Estimates from a network trained on simulations for materials that may not exist (not simulated directly)

crystal	space group	case	method	surface energy [J/m2]
LaCuSeS	P21/c	(100) face	ML-r2SCAN+rVV10	0.79
MgAl6Cu5Pd3	P-1	(001) surface	ML-r2SCAN meta-GGA	1.24
Ti2InB2	P-6m2	(11-23) face	ML-r2SCAN meta-GGA	2.21
BiRhSe3	Pnma	(001) surface	ML-r2SCAN meta-GGA	0.32
Zr3CdS	Cmcm	(110) face	ML-r2SCAN meta-GGA	1.50
VCrGeC	P-3m1	(0001) face	ML-r2SCAN meta-GGA	2.11
CaLa3Ir8	R3m	(10-17) face	ML-r2SCAN meta-GGA	1.76
Pt5CrRh6	Immm	(011) surface	ML-r2SCAN meta-GGA	2.32
Mg5PdAu4	P4/mmm	(311) face	ML-r2SCAN meta-GGA	1.08
IrPt3Ge4	P-3m1	(11-20) face	ML-r2SCAN meta-GGA	1.22
ZrIrAs	Pnma	(100) surface	ML-r2SCAN meta-GGA	1.78
TbCo3C	Pm-3m	(100) face	ML-DFT (PBEsol)	2.15